AlSb<sub>0.375</sub>As<sub>0.625</sub>/Ga<sub>0.0625</sub>In<sub>0.9375</sub>As interface, coherently strained to (001)-oriented GaAs
functional: ML-HSE06 with spin–orbit coupling
remark: this method failed a lab check
conduction-band edge of In<sub>0.9375</sub>Ga<sub>0.0625</sub>As above that of AlAs<sub>0.625</sub>Sb<sub>0.375</sub>: -0.7 eV

In<sub>0.75</sub>Ga<sub>0.25</sub>As<sub>0.8125</sub>Sb<sub>0.1875</sub>/InP interface, coherently strained to (001)-oriented InAs
functional: ML-HSE06 with spin–orbit coupling
remark: this method failed a lab check
conduction-band edge of InP above that of In<sub>0.75</sub>Ga<sub>0.25</sub>As<sub>0.8125</sub>Sb<sub>0.1875</sub>: 0.4 eV